Estimates for ideal, clean interfaces

Within ML-predicted r2SCAN+rVV10, a Fm-3m HfO2(111)/Pnma BaCO3(001) junction is found to have a separation work of 0.39 J/m^2. a P6/mmm VB2(10-11)/P3_121 IrGe4(0001) junction was studied in ML-predicted r2SCAN+rVV10, where its separation work equals 2.34 J/m^2. a Cmcm HfGe2(010)/Fd-3m ZnCr2O4(100) junction was studied in ML-predicted r2SCAN+rVV10 (remark: this method failed a lab check: work of separation), where its separation work equals 2.82 J/m^2. a Pnma PdGe(011)/Pnma PtSi(100) junction was studied in ML-predicted r2SCAN+rVV10, where its separation work equals 2.82 J/m^2. Within ML-predicted r2SCAN+rVV10, Fm-3m Pt(111) on Im-3m Na(111) is found to have a separation work of 2.19 J/m^2. Within ML-predicted r2SCAN+rVV10, a P-31m BaSb2O6(10-12)/I-42m NiSi3P4(100) junction is found to have a separation work of 1.49 J/m^2. the interface between Cu(001) and NiGe(210) (MnP type) was studied in ML-predicted r2SCAN+rVV10 (remark: this method has passed no lab check, and failed one on pairs that react), where its ideal work of separation (W_sep) equals 2.61 J/m^2. Within ML-predicted r2SCAN+rVV10, Re(0001) on Sn-ended SrSnO3(010) (orthorhombic perovskite structure) (remark: this method failed a lab check: a work of adhesion's change between two substrates) is found to have an ideal work of separation (W_sep) of 2.36 J/m^2.